Formula  Symmetry  Case  Functional  Remark  Result
monolayer MoSSe (S side down) on Ir(111)  -  -  ML-r2SCAN+rVV10 with HSE06 band edges  this method failed a lab check  electron Schottky barrier 0.7 eV
NaAsN2  No. 122  O at the N position (ON), under the most favorable growth conditions for the defect  ML-r2SCAN with HSE06 band edges  further charges may be stable  energy of defect formation with the Fermi level at the gap centre 1.6 eV
SrMnAl2O6  No. 148  -  ML-r2SCAN+U and HSE06  -  ion-clamped dielectric constant 3.6
a-SiO2/a-HfO2 interface with Ba–Pm oxide interlayer (cation ratio 75:25)  -  -  ML-r2SCAN  a learned potential made the glass; this method failed a lab check; the HfO2 is largely crystalline  V_t shift -1.19 V
Sn3In3Mn10  No. 157  -  ML-r2SCAN  -  bulk modulus B_0 64 GPa
cubic Li2Se(110) on orthorhombic Na2PtO2(011), fit 4  -  -  ML-r2SCAN+rVV10  this method failed a lab check  work of separation W_sep 0.6 J/m^2
Nb2AgO6  No. 123  -  ML-r2SCAN  -  estimated energy band gap 0.0 eV
VFe2O5  No. 14  -  ML-HSE06  -  estimated energy band gap 1.8 eV
InSc2Fe2Sr  No. 164  -  ML-r2SCAN  -  E_form -0.1 eV per atom
GaTmBa2Se5  No. 36  (100) face, from the bulk band edges  ML-HSE06  4f levels left out  valence band maximum below the vacuum level 5.2 eV
Sb(0001) on RuO2(110) (rutile structure)  -  -  ML-r2SCAN+rVV10  this method failed a lab check  work of separation W_sep 1.2 J/m^2
ZnCa4Ge3Sb2As4  No. 122  (110) face, from the bulk band edges  ML-r2SCAN+rVV10  -  valence band maximum below the vacuum level 4.1 eV